Estimates, from a fitted model

Table. ML-estimated compression modulus [gigapascals].
PrBO3 [Pm-3m, No. 221], 149
SeC2, 11.4
B2Pt2O7, 171
RbSi2CoO6, 76
IV2, 55
Sr2Ir2S3O2 [P2_1/c, No. 14], 82
ZrN0.182P0.728, 153
ZrPd2, 151
RuAs0.15P2.85O9, 30.6
Ga4C3, 141
NaNdMgWO6, 130
Re7Cr3, 332
DySe, 84
YbZn2Bi2, 46.0
CaCeO3, 120
CaSe6 [R-3m, No. 166], 22.5
GaBr3O9 [R-3, No. 148], 26.1
Hf2Cl2O3, 67
Al2Te2Se, 31.2
Na0.91K0.09MgF3, 73
Sn0.3In0.7S, 46.1
FeCuPt, 181
LaGa4P12 [Im-3], 69
Ba2NiTeS6 [R-3m, No. 166], 38.8